These calculated values have been blurred a little, so none is exact

| crystal | space group | system | theory | remark | result |
|---|---|---|---|---|---|
| BAs | F-43m | interstitial S diffusion, zinc-blende, charge 0 | approximate r2SCAN | - | migration energy (in all three dimensions) 0.48 eV |
| HfO2 | Pca21 | Ru atom at an interstitial site [+1], polar orthorhombic, unpaired electrons: 1 | approximate r2SCAN | - | activation energy for migration (along [0 0 1]) 2.56 eV |
| Ge | - | +2 state of interstitial Ti atoms, diamond-cubic, unpaired electrons: 2 | approximate r2SCAN | - | activation energy for migration (in all three dimensions) 1.23 eV |
| SiC | F-43m | vacancy-mediated Al diffusion, 3C, on Si's site, paired with a vacancy of Si, charge -2, unpaired electrons: 3 | approximate r2SCAN | The lowest form has the vacancy as far from the guest as the definition allows, so they may repel, and be kept together only by the definition; If the spin changes on the way, to 1 unpaired electrons, the barrier in r2SCAN could be as low as 3.68 eV; If the spin changes on the way, to 1 unpaired electrons, the barrier in HSE06 could be as low as 3.61 eV | kinetic barrier to long-range diffusion (in all three dimensions) 4.1 eV |
| zinc-blende GaAs | - | +2 state of the Mn interstitial, unpaired electrons: 5 | approximate r2SCAN | - | energy barrier for diffusion (excluding formation) (in all three dimensions) 0.46 eV |
| LaAlO3 | R-3c | Au interstitial in charge state -1, rhombohedral | approximate r2SCAN | - | long-range migration barrier (within the (1 -1 2) plane) 0.9 eV |
| AlAs | F-43m | substitutional P on the As sublattice diffusing with a As vacancy carrying total charge +1, zinc-blende | approximate r2SCAN | The lowest form's or the saddle's largest moves, in the smaller cell and then in HSE06, add up to over 0.8 Å, so HSE06's value is less sure | energy barrier for diffusion (excluding formation) (in all three dimensions) 2.6 eV |
| silicon | - | interstitial Zn atoms in charge state +2 | approximate r2SCAN | - | migration barrier (in all three dimensions) 0.26 eV |
| InP | - | interstitially diffusing Cl, q = +1, zinc-blende | approximate HSE06 | - | energy barrier for diffusion (excluding formation) (in all three dimensions) 1.4 eV |
| MoS2 | P63/mmc | diffusing Ga interstitials with charge +1, bulk 2H | approximate r2SCAN | r2SCAN's barrier changed by -0.12 eV from the smaller supercell to the larger, so it may not be converged in the cell's size | migration enthalpy (within the (0 0 1) plane) 1.1 eV |
| YF3 | Pnma | C(i) in the +4 charge state, orthorhombic | approximate r2SCAN | - | kinetic barrier to long-range diffusion (along [0 1 0]) 1.53 eV |
| NiSi2 | Fm-3m | P_Si + V_Si complex, fluorite-type | approximate r2SCAN | - | long-range migration barrier (in all three dimensions) 1.39 eV |